Estimated by a model fitted to DFT

| crystal | method | remark | work of separation (WoS) [J/m^2] |
|---|---|---|---|
| P-6m2 WC(10-10) on C2/m Sr2Ru3O10(10-1) | ML-r²SCAN+rVV10 | - | 2.49 |
| hexagonal Zn(0001)/cubic YPd3(111) | ML-r²SCAN+rVV10 | - | 2.38 |
| cubic YB12(111)/cubic AgCl(100) | ML-r²SCAN+rVV10 | this method failed a lab check: work of separation | 1.2 |
| body-centered cubic Na(110)/monoclinic CoGe(110) | ML-r²SCAN+rVV10 | - | 1.51 |
| hexagonal Ru2B3(10-12)/tetragonal HfH2(112) | ML-r²SCAN+rVV10 | - | 3.43 |
| orthorhombic Rb2PtS2(011)/rhombohedral CsICl2(01-12) | ML-r²SCAN+rVV10 | - | 0.33 |
| I4/mmm Ca4P2O(001) on Fm-3m NaF(100) | ML-r²SCAN+rVV10 | - | 0.63 |
| face-centered cubic Au(100)/rhombohedral La4Ti3O12(0001) | ML-r²SCAN+rVV10 | this method failed a lab check: work of separation | 0.74 |
| monoclinic NbAs2(20-1)/tetragonal Li2CN2(100) | ML-r²SCAN+rVV10 | this method failed a lab check: work of separation | 0.5 |
| cubic YSe(100)/orthorhombic AlO2H(100) | ML-r²SCAN+rVV10 | this method failed a lab check: work of separation | 0.47 |
| cubic TiRu(110)/tetragonal Hf2Si(101) | ML-r²SCAN+rVV10 | - | 3.97 |
| cubic Laves phase LuIr2(110)/orthorhombic perovskite GdGaO3(100) | ML-r²SCAN+rVV10 | this method failed a lab check: work of separation | 2.66 |